Values estimated by a neural network for possibly hypothetical materials (not first-principles results).

At the ML-r2SCAN+SOC level, Cl1 K2 N1 O3 in Pnma shows a valence-band linear Rashba/Dresselhaus spin-splitting coefficient of 0.0000 eV Å.
At the ML-r2SCAN+rVV10 level, Ba4GeTeBr2 in P2/m shows a Re ε_r at 633 nm wavelength of 4.7.